Machine-learning estimates, not calculations

Within surrogate r²SCAN+rVV10, CaTiO3 (010)/CaWO4 (001) is found to have a work of separation of 1.45 J/m².

Within surrogate r²SCAN+rVV10, Ni3Ge (100)/BaBr2 (100) (remark: this method failed a lab check: work of separation) is found to have a work of separation of 1.04 J/m².

Ce(111) on HfO2(210) (polar orthorhombic hafnia structure) was studied in surrogate r²SCAN+rVV10 (remark: this method failed a lab check: a work of adhesion's change between two substrates), where its work of separation equals 1.95 J/m².

TaIr3 (100)/LaPb3 (100) was studied in surrogate r²SCAN+rVV10, where its work of separation equals 3.27 J/m².

Within surrogate r²SCAN+rVV10, TiAlN2 (001) [rock salt (100)]/ZrRu (100) is found to have a work of separation of 3.73 J/m².

Rb2PtS2 (013)/Pb2OClF (010) was studied in surrogate r²SCAN+rVV10, where its work of separation equals 0.56 J/m².

TaN (11-20) (P-6m2)/TeO2 (101) was studied in surrogate r²SCAN+rVV10 (remark: this method failed a lab check: work of separation), where its work of separation equals 3.38 J/m².

Nb5B6 (010)/AlN (11-20) was studied in surrogate r²SCAN+rVV10 (remark: this method failed a lab check: work of separation), where its work of separation equals 2.63 J/m².